Rough figures, taken from calculations and perturbed at random.

With the approximate r²SCAN functional, the metastable (0/+) level relative to the valence band maximum for the vacancy-vacancy pair (V_O–V_Zr) in zircon-type O₄SiZr works out to about 0.6 eV.
In this work, the metastable (-/0) level relative to the valence band maximum for Mg on Ga's site next to a vacancy of Ga in β-Ga2O3 (C2/m) (remark: Mg_Ga–v_Ga(0) can rearrange into a lower defect; Mg_Ga–v_Ga(-1) has rearranged away from the named sites; Mg_Ga–v_Ga can rearrange into a lower defect) at the approximate r²SCAN level is about 0.54 eV.
For the oxygen-oxygen pair (O_N–O_N) in sinoite (N₂OSi₂), we find the approximate HSE metastable (+/2+) level relative to the valence band maximum to be 3.58 eV.
Approximate HSE metastable (2+/3+) level relative to the valence band maximum for the lithium-sulfur pair (Li_Zn–S_O) in zinc oxide (ZnO) (remark: Li_Zn–S_O(+3) has rearranged away from the named sites; Li_Zn–S_O(+3) may not be converged): about 1.0 eV.
In this work, the metastable (-/0) level relative to the valence band maximum for a hydrogen interstitial (Hᵢ) in monoclinic HfO₂ (P2₁/c) at the approximate r²SCAN level is about 2.42 eV.
Approximate HSE puts the metastable (3-/2-) level relative to the valence band maximum for Zr vacancy in monoclinic ZrO2 (P21/c) (remark: v_Zr can rearrange into a lower defect) at 1.42 eV.
Next is the carbon-lanthanum pair (C_O–La_Zr) in monoclinic O₂Zr (P2₁/c), where approximate HSE puts the metastable (+/2+) level relative to the valence band maximum at 2.59 eV.
The metastable (+/2+) level relative to the valence band maximum obtained with approximate HSE for the nitrogen-zinc pair (N_O–Zn_Ga) in monoclinic indium gallium zinc oxide (InGaZnO₄) (P2/m, ordered alloy) (remark: the host may rearrange around N_O–Zn_Ga(+2)) is about 1.6 eV.
